Machine-learning estimates, not calculations

We ran ML-estimated r2SCAN+rVV10 on P42/mnm RuO2(110) on Fm-3m AgCl(100) (remark: this method failed a lab check: work of separation) and found that its work of interfacial separation is 0.84 J/m2.
When tetragonal CdZnTe₂(112) [zincblende (110)]/orthorhombic Zn₂SnO₄(010) [spinel (110)] is calculated with ML-estimated r2SCAN+rVV10, the work of interfacial separation is 1.21 J/m2.
We ran ML-estimated r2SCAN+rVV10 on tetragonal BaNb₄O₆(001)/AlB2-type YbSi₂(101̄1) and found that its work of interfacial separation is 1.21 J/m2.
When rutile IrO₂(110)/cubic HoTe(100) is calculated with ML-estimated r2SCAN+rVV10, the work of interfacial separation is 2.96 J/m2.
When Pm-3m LaCd(100) on C2 BaTi2O5(001) is calculated with ML-estimated r2SCAN+rVV10 (remark: this method failed a lab check: work of separation), the work of interfacial separation is 1.41 J/m2.
We ran ML-estimated r2SCAN+rVV10 on Fm-3m Au(100) on I4/mcm Fe2B(001) and found that its work of interfacial separation is 3.28 J/m2.
When hexagonal TaSi₂(0001)/bcc V(110) is calculated with ML-estimated r2SCAN+rVV10, the work of interfacial separation is 5.46 J/m2.
We ran ML-estimated r2SCAN+rVV10 on tetragonal Mo₅Si₃(110)/cubic K₂SiF₆(110) (remark: this method failed a lab check: work of separation) and found that its work of interfacial separation is 0.43 J/m2.
We ran ML-estimated r2SCAN+rVV10 on L12 NbIr₃(100)/tetragonal Zr₃Te(100) and found that its work of interfacial separation is 4.65 J/m2.
We ran ML-estimated r2SCAN+rVV10 on tetragonal Ta₂Se(001)/orthorhombic VB(111) and found that its work of interfacial separation is 0.99 J/m2.
When cubic SrHg(110)/orthorhombic Y₃Ge₄(001) is calculated with ML-estimated r2SCAN+rVV10, the work of interfacial separation is 1.53 J/m2.
When orthorhombic TiSi(210)/cubic HoTe(100) is calculated with ML-estimated r2SCAN+rVV10, the work of interfacial separation is 1.35 J/m2.
When bcc K(110)/α-Th(111) is calculated with ML-estimated r2SCAN+rVV10, the work of interfacial separation is 0.57 J/m2.
When Rh(001) on top of FeSi-structured CoSi(001) is calculated with ML-estimated r2SCAN+rVV10 (remark: this method has passed no lab check, and failed one on pairs that react), the work of separation (WoS) is 4.41 J/m2.
When cubic FeSi(110)/cubic KHgF₃(110) is calculated with ML-estimated r2SCAN+rVV10, the work of interfacial separation is 2.51 J/m2.
When Ni(111) on top of C40-structured NbSi₂(0001) is calculated with ML-estimated r2SCAN+rVV10 (remark: this method has passed no lab check, and failed one on pairs that react), the work of separation (WoS) is 4.53 J/m2.